Estimates, from a fitted model

ML-estimated band gap [electron-volts]
In₂AlP₃, 2.2
As₅ClO₇, 3.9
O4H19Cs19Hg7N4Se18.25Ru0.75 (Cmcm), 1.3
Mn₂YSb₂, 0.43
ScB₉P, 1.5
Sr₀.₄₂Mg₀.₅₈O, 6.2
BaHf4Ce4O15, 3.4
Cd9Co2O12, 1.8